| formula | space group | system | functional | remark | result |
|---|---|---|---|---|---|
| omega-phase titanium | - | dilute solid solution of platinum | ML-DFT-r2SCAN | - | heat of solution from its element -1.81 eV |
| RbNbO3 | P63/mmc | (10-10) surface | ML-DFT-r2SCAN | - | ionization potential 4.61 eV |
| MoSi2P4 | R3m | - | ML-DFT-HSE06 | - | predicted band gap 1.04 eV |
| amorphous Co-B-Fe (30 at.% B and 22 at.% Fe, balance Co) | - | - | ML-DFT-r2SCAN | a learned potential made the glass | formation energy -0.02 eV/atom |
| Cs2Sc2Ti3O10 | Pca2_1 | - | ML-r2SCAN+U and HSE06 | - | electronic permittivity 3.92 |
| CaF2 (111) covered by Pt (001) | - | - | ML-r2SCAN+rVV10 with HSE06 band edges | - | electron barrier 4.92 eV |
| FrCrMo2O8 | P-3m1 | - | ML-r2SCAN+U | - | formation energy -2.16 eV per atom |
| LiTaO3 (10−10) covered by W (110) | - | - | ML-r2SCAN+rVV10 with HSE06 band edges | - | electron barrier 1.03 eV |
| amorphous Ni-P-C-B (16 at.% P, 8 at.% C and 5 at.% B, balance Ni) | - | - | ML-DFT-r2SCAN | a learned potential made the glass | density 7.76 g/cm³ |
| (100)-oriented MgAl2GeMoO9 surface | Pna2_1 | - | ML-r2SCAN+U | - | surface energy 1.24 J/m² |
| Ru2Al7 | P-31m | - | ML-DFT-r2SCAN | - | plasma frequency 3.52 eV |
| La2Np4MoWC9 | Pmc2_1 | - | ML-DFT-r2SCAN | - | predicted band gap 0.00 eV |